Surrogate-model predictions

ML-estimated r2SCAN+rVV10 gives SiO₂(110) [I4̄2d] covered by tetragonal Ba₂OTe(001) a work of separation (WoS) of 1.62 J/m2. ML-estimated r2SCAN+rVV10 gives tetragonal SnO(001) covered by CsCl-type YbIn(111) (remark: this method failed a lab check: work of separation) a work of separation (WoS) of 0.75 J/m2. ML-estimated r2SCAN+rVV10 gives HfO₂(010) [Pbca] covered by rhombohedral CaCO₃(101̄4) a work of separation (WoS) of 1.44 J/m2. ML-estimated r2SCAN+rVV10 gives Fm-3m Ag(111) on P-62m TaN(10-11) a work of separation (WoS) of 1.93 J/m2.